ML-r²SCAN with HSE06 band edges predicts that a Sr-for-Ca substitution (SrCa) in CaMg2As2 (space group P-3m1) (at the allowed chemical potentials that minimize its formation energy) (remark: further charges may be stable) has a ΔH_f (E_F = E_VBM + E_g/2) of -0.01 eV.
ML-DFT-r2SCAN predicts that a dilute Pt solute in Mo (space group Im-3m) has a heat of solution ΔH_sol from the pure element of 0.33 eV.
ML-r²SCAN+rVV10 with HSE06 band edges predicts that SiO2(01-11) [P3_221] with a Cs2TeBr6(100) [Fm-3m] overlayer has a valence band offset ΔE_v (positive if lower in SiO2) of 3.47 eV.
ML-DD-RSH-CAM predicts that Sr on Rb's site in RbIO4 (space group I41/a) (remark: further charges may be stable) has a (0/1+) thermodynamic transition level above the valence band edge of 6.00 eV.